orthorhombic Cu5LaAs2 (space group Immm) was studied in ML-r²SCAN, where its cohesive energy with SOC equals 4.01 eV atom⁻¹.

rhombohedral Zn2Ca4Sr3Ba6Se15 (space group R-3m) was studied in ML-r2SCAN+rVV10 and r2SCAN, where its dimensionless Fröhlich hole–phonon coupling constant equals 2.57.

Within ML-r²SCAN, Ni10Pt3Rh2 (space group C2/c) is found to have a largest local moment of 0.99 Bohr magnetons.

monoclinic Pd8V2Nb (space group C2/m) was studied in ML-r²SCAN, where its dip position in the reflection spectrum equals 521 nm.